Surrogate-model predictions

## β-Si3N4, 1NN complex of Ta substituting for Si with substitutional Te on the N site
estimated HSE06 results
binding energy (positive if they attract) (Ta_Si(-1) + Te_N(+1) → Ta_Si–Te_N(0)): 1.95 eV

## anatase (TiO2), Nb-on-Ti substitution next to a single Ca atom replacing Ti
ML-HSE06 results
complex binding energy, Ca_Ti(-2) + Nb_Ti(+1) → Ca_Ti–Nb_Ti(-1): 0.17 eV

## wurtzite GaN, first-neighbour pair formed by an empty N lattice site and F occupying one N site
surrogate HSE06 results
energy released by the reaction F_N(+2) + v_N(+1) → F_N–v_N(+3): -0.69 eV

## zinc-blende InP, 1NN complex of interstitial Cu with substitutional In on the P site
ML-HSE06 results
pair binding energy at total charge +1: 0.37 eV

## monoclinic ZrO2 (space group P21/c), La on Zr's site next to interstitial Fe
ML-predicted HSE06 results
binding energy for E_F pinned at mid-gap: 0.46 eV

## β-Ga2O3, Hf on Ga's site next to interstitial Co
estimated HSE06 results
binding energy evaluated at mid-gap: -0.93 eV

## wurtzite AlN (space group P63mc), Fe on Al's site next to S on N's site
surrogate HSE06 results
binding energy (positive if they attract) (Fe_Al(0) + S_N(+1) → Fe_Al–S_N(+1)): 0.25 eV

## zinc-blende GaP (space group F-43m), nearest-neighbor pair of a C atom at an interstitial site and a S atom occupying a P site
surrogate HSE06 results
reaction energy gain for S_P(+1) + C_i(-2) → S_P–C_i(-1): 1.42 eV